ML estimates for possibly hypothetical materials (not calculations):

Calculations on Os(0001) on Nb2C(01−12) (anti-CdI2 structure) with ML-r2SCAN+rVV10 (remark: this method failed a lab check) yield a work of separation of 4.27 J/m².
Calculations on TiAl (101)/SrO (001) with ML-r2SCAN+rVV10 (remark: this method failed a lab check) yield a work of separation of 1.08 J/m².
Calculations on Pb (001)/PbWO4 (001) with ML-r2SCAN+rVV10 (remark: this method failed a lab check) yield a work of separation of 0.33 J/m².
With ML-r2SCAN+rVV10, we obtain for Sn (100)/Ta2O5 (111) (remark: this method failed a lab check) a work of separation of 0.45 J/m².
With ML-r2SCAN+rVV10, we obtain for Rh (001)/VC (110) (remark: this method failed a lab check) a work of separation of 5.34 J/m².
Calculations on La(111) on V-ended V2AlC(0001) (211 MAX structure) with ML-r2SCAN+rVV10 (remark: this method failed a lab check) yield a work of separation of 3.00 J/m².
With ML-r2SCAN+rVV10, we obtain for Mo (110)/Pb-terminated PbTiO3 (100) (remark: this method failed a lab check) a work of separation of 1.28 J/m².
Calculations on Tl (0001)/Sr-terminated SrHfO3 (101) with ML-r2SCAN+rVV10 (remark: this method failed a lab check) yield a work of separation of 0.60 J/m².
With ML-r2SCAN+rVV10, we obtain for Mo(110) on Sr-ended SrVO3(001) (cubic perovskite structure) (remark: this method failed a lab check) a work of separation of 1.26 J/m².
Calculations on Zn (0001)/Al-terminated LiAlO2 (101) with ML-r2SCAN+rVV10 (remark: this method failed a lab check) yield a work of separation of 0.85 J/m².
Calculations on Ag (001)/YAlO3 (010) with ML-r2SCAN+rVV10 (remark: this method failed a lab check) yield a work of separation of 1.43 J/m².
With ML-r2SCAN+rVV10, we obtain for Cu(001) on Sn-ended SrSnO3(010) (orthorhombic perovskite structure) (remark: this method failed a lab check) a work of separation of 1.74 J/m².
Calculations on Pd (001)/anatase-type TiO2 (101) with ML-r2SCAN+rVV10 (remark: this method failed a lab check) yield a work of separation of 1.07 J/m².
With ML-r2SCAN+rVV10, we obtain for TiN (001)/CaWO4 (112) (remark: this method failed a lab check) a work of separation of 0.83 J/m².
With ML-r2SCAN+rVV10, we obtain for Pt(111) on ZrC(001) (rock salt structure) (remark: this method failed a lab check) a work of separation of 3.45 J/m².
With ML-r2SCAN+rVV10, we obtain for CuPd (110)/YF3 (001) (remark: this method failed a lab check) a work of separation of 0.72 J/m².